Crystal & Theory & n-type Schottky barrier height [eV] \\
\hline
NiAl (110) coating on KTaO3 (110) & ML-r²SCAN+rVV10 with HSE06 band edges & -0.42 \\
Rh (111) coating on MgF2 (100) & ML-r²SCAN+rVV10 with HSE06 band edges & 3.15 \\
RuAl(110) on SiO2(110) (rutile structure) & ML-r²SCAN+rVV10 with HSE06 band edges & 3.63 \\
Sn (100) coating on LiF (110) & ML-r²SCAN+rVV10 with HSE06 band edges & 6.11 \\
Ir (001) coating on LaAlO3 (11−20) & ML-r²SCAN+rVV10 with HSE06 band edges & 2.15 \\
Fe (110) coating on BaO (001) & ML-r²SCAN+rVV10 with HSE06 band edges & 0.68 \\
Ru(0001) on MgWO4(−111) (wolframite structure) & ML-r²SCAN+rVV10 with HSE06 band edges & 1.04 \\
Sb(0001) on YF3(010) (β-YF3 structure) & ML-r²SCAN+rVV10 with HSE06 band edges & 3.97 \\
Pd (111) coating on Li2SiO3 (100) & ML-r²SCAN+rVV10 with HSE06 band edges & 4.01 \\
Ta (110) coating on Li3PO4 (110) & ML-r²SCAN+rVV10 with HSE06 band edges & 3.61 \\
Pd (111) coating on brookite-structured TiO2 (110) & ML-r²SCAN+rVV10 with HSE06 band edges & 0.75 \\
Al (111) coating on Sc2O3 (110) & ML-r²SCAN+rVV10 with HSE06 band edges & 1.45 \\
Ga(010) on LaScO3(010) (orthorhombic perovskite structure) & ML-r²SCAN+rVV10 with HSE06 band edges & 2.60 \\
CuZn (110) coating on Li3PO4 (010) & ML-r²SCAN+rVV10 with HSE06 band edges & 4.50 \\
Co (0001) coating on Si2N2O (110) & ML-r²SCAN+rVV10 with HSE06 band edges & 4.15 \\
Au (001) coating on LaScO3 (100) & ML-r²SCAN+rVV10 with HSE06 band edges & 3.06 \\
CuAu (101) coating on YTaO4 (−111) & ML-r²SCAN+rVV10 with HSE06 band edges & 2.03 \\
Hf (0001) coating on BaO (001) & ML-r²SCAN+rVV10 with HSE06 band edges & -0.07 \\
Hf(0001) on Sc2O3(110) (bixbyite structure) & ML-r²SCAN+rVV10 with HSE06 band edges & 1.19 \\
Al (111) coating on YF3 (111) & ML-r²SCAN+rVV10 with HSE06 band edges & 3.23 \\
W(110) on Mg-ended KMgF3(001) (cubic perovskite structure) & ML-r²SCAN+rVV10 with HSE06 band edges & 4.29 \\
Ni (111) coating on MgWO4 (010) & ML-r²SCAN+rVV10 with HSE06 band edges & 0.80 \\
Cu(001) on Ca-ended CaZrO3(010) (orthorhombic perovskite structure) & ML-r²SCAN+rVV10 with HSE06 band edges & 1.98 \\
Ni (111) coating on Li2O (111) & ML-r²SCAN+rVV10 with HSE06 band edges & 5.03 \\